According to ML-r2SCAN, Cu4SnY in Immm, no. 71 has a visible light transmission (VLT) through a 10 nm film of 28.1 %. According to ML-r2SCAN, Ba2Ge4NiZn3 in P-4m2, no. 115 has a visible light transmission (VLT) through a 10 nm film of 29.0 %. At the ML-r2SCAN level, Co21Fe7TaW16 in I4/mmm, no. 139 shows a visible light transmission (VLT) through a 10 nm film of 14.6 %. At the ML-r2SCAN level, Bi3Ga3Zn in P63/m, no. 176 shows a visible light transmission (VLT) through a 10 nm film of 14.0 %. At the ML-r2SCAN level, Ag4GeSb in F-43m, no. 216 shows a visible light transmission (VLT) through a 10 nm film of 21.3 %. At the ML-r2SCAN level, SbY in Fm-3m, no. 225 shows a visible light transmission (VLT) through a 10 nm film of 35.8 %. According to ML-r2SCAN, B2CuNbRh in I-4m2, no. 119 has a visible light transmission (VLT) through a 10 nm film of 20.9 %. According to ML-r2SCAN, Au6Ga18Ir7Ru2Zn2 in Immm, no. 71 has a visible light transmission (VLT) through a 10 nm film of 24.8 %. At the ML-r2SCAN level, CoCr4GaSc in P4/mmm, no. 123 shows a visible light transmission (VLT) through a 10 nm film of 20.6 %. At the ML-r2SCAN level, CaCoAuSn2 in F222 shows a visible light transmission (VLT) through a 10 nm film of 24.7 %. At the ML-r2SCAN level, As4CaY5 in P4/mmm, no. 123 shows a visible light transmission (VLT) through a 10 nm film of 51.9 %. At the ML-r2SCAN level, GeScZr in P63/mmc, no. 194 shows a visible light transmission (VLT) through a 10 nm film of 27.7 %. At the ML-r2SCAN level, Ca2Pd2Y in P4/mbm, no. 127 shows a visible light transmission (VLT) through a 10 nm film of 34.6 %. According to ML-r2SCAN, Y5LaGe4 in P4/mmm has a visible light transmission (VLT) through a 10 nm film of 25.9 %. At the ML-r2SCAN level, AuCLaTi4 in I4/mmm, no. 139 shows a visible light transmission (VLT) through a 10 nm film of 24.5 %. At the ML-r2SCAN level, Au6MnPt2 in C2/m, no. 12 shows a visible light transmission (VLT) through a 10 nm film of 23.6 %. At the ML-r2SCAN level, CuGaPt in P63/mmc, no. 194 shows a visible light transmission (VLT) through a 10 nm film of 34.9 %. At the ML-r2SCAN level, RuSi2Sr in P21/m, no. 11 shows a visible light transmission (VLT) through a 10 nm film of 33.4 %. At the ML-r2SCAN level, HfPdPtZn in I-4m2, no. 119 shows a visible light transmission (VLT) through a 10 nm film of 20.4 %. According to ML-r2SCAN, BaLaSc6Pd4 in P4/nmm has a visible light transmission (VLT) through a 10 nm film of 36.9 %. According to ML-r2SCAN, MgNb3Ir4 in P4/mmm has a visible light transmission (VLT) through a 10 nm film of 14.1 %. According to ML-r2SCAN, Ga2NiSc in Cmcm, no. 63 has a visible light transmission (VLT) through a 10 nm film of 25.8 %. At the ML-r2SCAN level, Au2Ge4HfSc in P4mm, no. 99 shows a visible light transmission (VLT) through a 10 nm film of 18.5 %. At the ML-r2SCAN level, AlGe2LaY in I-4m2, no. 119 shows a visible light transmission (VLT) through a 10 nm film of 25.4 %. At the ML-r2SCAN level, YNbSn in P4/nmm shows a visible light transmission (VLT) through a 10 nm film of 22.8 %. According to ML-r2SCAN, Ga16Mg8PtRh7Sc32 in Imm2, no. 44 has a visible light transmission (VLT) through a 10 nm film of 25.6 %. At the ML-r2SCAN level, Ta5Nb4Au2 in P-1 shows a visible light transmission (VLT) through a 10 nm film of 20.3 %. At the ML-r2SCAN level, Au9Ba3Ca5Cu2 in P-62m, no. 189 shows a visible light transmission (VLT) through a 10 nm film of 46.1 %. At the ML-r2SCAN level, ZrSn in Cmcm shows a visible light transmission (VLT) through a 10 nm film of 27.5 %. According to ML-r2SCAN, Ti2MnAl5Co8Si2 in P4/mmm has a visible light transmission (VLT) through a 10 nm film of 22.1 %. According to ML-r2SCAN+rVV10, SnTe2Se2 in C2/m has a visible light transmission (VLT) through a 10 nm film of 27.3 %. At the ML-r2SCAN level, Pd4FeCo3 in I4/mmm shows a visible light transmission (VLT) through a 10 nm film of 19.2 %.